Properties predicted by machine learning for materials that may not exist (not first-principles results).

[ML-r2SCAN] Y-Ni-Pt compound Y3Ni8Pt (No. 166): shear modulus = 62 GPa
[ML-r2SCAN] lithium barium silicide Li2Ba3Si2 (No. 57): shear modulus = 14.4 GPa